Machine-learning estimates, not calculations

{"compound": "film of iron monosilicide (110) on InGaSb₂(001) [zincblende (100)]", "method": "estimated r2SCAN+rVV10", "work of interfacial separation [J/m2]": 1.7}
{"compound": "Pmmn Ag3Sn(001) on Pm-3m SrTiO3(100)", "method": "estimated r2SCAN+rVV10", "remark": "this method failed a lab check: work of separation", "work of interfacial separation [J/m2]": 0.7}
{"compound": "P4/mmm MnGa(001) on Fm-3m GeTe(100)", "method": "estimated r2SCAN+rVV10", "remark": "this method failed a lab check: work of separation", "work of interfacial separation [J/m2]": 2.2}
{"compound": "Pnma Sb2Se3(100) on Pnma LaScO3(100)", "method": "estimated r2SCAN+rVV10", "work of interfacial separation [J/m2]": 0.6}
{"compound": "P-4m2 InGaP2(112) [zincblende (110)] on R3c BiFeO3(11-20)", "method": "estimated r2SCAN+rVV10", "work of interfacial separation [J/m2]": 1.6}
{"compound": "film of MnPd(001) on silicon(110)", "method": "estimated r2SCAN+rVV10", "remark": "this method failed a lab check: work of separation", "work of interfacial separation [J/m2]": 3.6}
{"compound": "film of Hf₃Al₃C₅(0001) on tantalum dioxide (100)", "method": "estimated r2SCAN+rVV10", "work of interfacial separation [J/m2]": 2.7}
{"compound": "film of LuRh₂(100) on TmTl(100)", "method": "estimated r2SCAN+rVV10", "work of interfacial separation [J/m2]": 3.8}
{"compound": "film of YCu₅(101̄0) on scandium monoselenide (100)", "method": "estimated r2SCAN+rVV10", "work of interfacial separation [J/m2]": 1.4}
{"compound": "film of aluminum(100) on aluminum antimonide (110)", "method": "estimated r2SCAN+rVV10", "remark": "this method failed a lab check: work of separation", "work of interfacial separation [J/m2]": 1}
{"compound": "film of indium monosulfide (100) on bismuth sulfide (100)", "method": "estimated r2SCAN+rVV10", "work of interfacial separation [J/m2]": 0.3}
{"compound": "film of LuRh₂(100) on ZrIr₃(100)", "method": "estimated r2SCAN+rVV10", "work of interfacial separation [J/m2]": 4.4}